1. Ca3Zr2Cd6Cu3 (P-31m), Cd–Ca antisite pair, charge: 0: ML-r2SCAN meta-GGA close anti-site pair energy 0.9 eV
2. MnS2O5 (Pbcn), Mn–S antisite pair, charge: 0: ML-r2SCAN+U close anti-site pair energy 2.3 eV
3. Co5B16 (Pmma), B and Co on each other's sites, charge: 0: ML-r2SCAN meta-GGA close anti-site pair energy 3.0 eV
4. Pd2ZrIn (Fm-3m), In and Pd on each other's sites, charge: 0: ML-r2SCAN meta-GGA close anti-site pair energy 1.5 eV
5. LN (R3c), Li–Nb antisite pair, charge: 0: ML-r2SCAN meta-GGA close anti-site pair energy 1.8 eV
6. NiAs3S6 (P6322), As–Ni antisite pair, charge: 0: ML-r2SCAN meta-GGA close anti-site pair energy 1.1 eV
7. Mg2Zr3Cu (P4/nmm), Zr–Mg antisite pair, charge: 0: ML-r2SCAN meta-GGA close anti-site pair energy 0.6 eV
8. NbFe6Pt6 (P6/mmm), Fe–Nb antisite pair, charge: 0: ML-r2SCAN meta-GGA close anti-site pair energy 0.7 eV
9. InGeS3 (P-31m), Ge–In antisite pair, charge: 0: ML-r2SCAN meta-GGA close anti-site pair energy 2.3 eV
10. CuMg2GaS4 (I-42m), Cu–Mg antisite pair, charge: 0: ML-r2SCAN meta-GGA close anti-site pair energy 0.3 eV
11. Ca10Ti6Al10Sn4Rh (P2/m), Al–Sn antisite pair, charge: 0: ML-r2SCAN meta-GGA close anti-site pair energy 0.3 eV
12. Rh2HfSi (Fm-3m), Hf–Si antisite pair, charge: 0: ML-r2SCAN meta-GGA close anti-site pair energy 0.8 eV